# ML estimates for materials that may not exist

compound	theory	remark	φ_Bn [eV]
P6/mmm TiB2(10-12) on P21/c Ba3P14(010)	ML-r2SCAN+rVV10 with HSE06 band edges	this method failed a lab check	1.12
cubic Co₂MnAl(100)/orthorhombic Au₂O₃(010) contact	ML-r2SCAN+rVV10 with HSE06 band edges	this method failed a lab check	1.23
P63/mmc Mg(0001) on Pnma YScO3(100)	ML-r2SCAN+rVV10 with HSE06 band edges	this method failed a lab check	1.82
cubic ScS(100)/hexagonal BaAgP(11-20) contact, lattice match 4	ML-r2SCAN+rVV10 with HSE06 band edges	this method failed a lab check	0.18
tetragonal Nb₅Te₄(100)/cubic MgTe₂(100) contact	ML-r2SCAN+rVV10 with HSE06 band edges	this method failed a lab check	0.78
hexagonal PtSn(10-10)/orthorhombic Si₂N₂O(110) contact	ML-r2SCAN+rVV10 with HSE06 band edges	this method failed a lab check	4.29
trigonal Ta₂N(10-10)/cubic CdF₂(111) contact	ML-r2SCAN+rVV10 with HSE06 band edges	this method failed a lab check	0.10
cubic Au(111)/cubic K₂SiF₆(110) contact	ML-r2SCAN+rVV10 with HSE06 band edges	this method failed a lab check	4.57
cubic CoSi(100)/trigonal HfSe₂(0001) contact	ML-r2SCAN+rVV10 with HSE06 band edges	this method failed a lab check	0.19
cubic YPd₃(111)/tetragonal SnO₂(101) contact, lattice match 2	ML-r2SCAN+rVV10 with HSE06 band edges	this method failed a lab check	-0.08
hexagonal ScB₂(0001)/orthorhombic K₂Se₃(110) contact	ML-r2SCAN+rVV10 with HSE06 band edges	this method failed a lab check	1.00
R-3m LiPb(10-11) on I-42d AgAlTe2(110)	ML-r2SCAN+rVV10 with HSE06 band edges	this method failed a lab check	0.90
orthorhombic CaAg(010)/tetragonal KGa₃(112) contact	ML-r2SCAN+rVV10 with HSE06 band edges	this method failed a lab check	0.32
cubic Rh(111)/trigonal Ba₅Nb₄O₁₅(0001) contact	ML-r2SCAN+rVV10 with HSE06 band edges	this method failed a lab check	0.57
tetragonal YSi₂(101)/monoclinic SrGa₄O₇(100) contact	ML-r2SCAN+rVV10 with HSE06 band edges	this method failed a lab check	0.65
P6/mmm YGa2(10-11) on I-42d AgAlSe2(110)	ML-r2SCAN+rVV10 with HSE06 band edges	this method failed a lab check	0.53
cubic LaZn(111)/orthorhombic CaZrO₃(010) contact, lattice match 2	ML-r2SCAN+rVV10 with HSE06 band edges	this method failed a lab check	1.09
cubic LiTl(110)/cubic ZnTe(100) contact	ML-r2SCAN+rVV10 with HSE06 band edges	this method failed a lab check	1.14
cubic Pt(111)/orthorhombic PbZrO₃(001) contact	ML-r2SCAN+rVV10 with HSE06 band edges	this method failed a lab check	1.85
hexagonal NbGe₂(0001)/hexagonal InN(11-20) contact	ML-r2SCAN+rVV10 with HSE06 band edges	this method failed a lab check	-0.79
cubic VN(100)/orthorhombic Cu₂MgSiSe₄(110) contact	ML-r2SCAN+rVV10 with HSE06 band edges	this method failed a lab check	0.86
cubic TiN(100)/trigonal BaSb₂O₆(10-11) contact	ML-r2SCAN+rVV10 with HSE06 band edges	this method failed a lab check	0.60
orthorhombic Ni₂Si(100)/cubic Lu₂O₃(110) contact	ML-r2SCAN+rVV10 with HSE06 band edges	this method failed a lab check	2.10
cubic CoSi(110)/orthorhombic GeAsSe(001) contact	ML-r2SCAN+rVV10 with HSE06 band edges	this method failed a lab check	0.96
tetragonal NbIr(101)/tetragonal Cu₂ZnSnSe₄(100) contact	ML-r2SCAN+rVV10 with HSE06 band edges	this method failed a lab check	0.21
cubic Co₂FeAl(100)/orthorhombic LaYO₃(100) contact	ML-r2SCAN+rVV10 with HSE06 band edges	this method failed a lab check	2.55
cubic PdSb₂(111)/monoclinic MgV₂O₆(001) contact, lattice match 2	ML-r2SCAN+rVV10 with HSE06 band edges	this method failed a lab check	0.69
cubic YMg(110)/cubic InAs(110) contact	ML-r2SCAN+rVV10 with HSE06 band edges	this method failed a lab check	-0.48
cubic Ta(110)/rhombohedral MgCN₂(01-12) contact	ML-r2SCAN+rVV10 with HSE06 band edges	this method failed a lab check	1.80
cubic YPt₃(100)/cubic SrS(100) contact	ML-r2SCAN+rVV10 with HSE06 band edges	this method failed a lab check	1.11
cubic ScSe(100)/monoclinic Ba₂ZnO₃(001) contact	ML-r2SCAN+rVV10 with HSE06 band edges	this method failed a lab check	0.43
cubic TmIn₃(110)/tetragonal Cu₂ZnGeSe₄(001) contact	ML-r2SCAN+rVV10 with HSE06 band edges	this method failed a lab check; 4f levels left out	0.18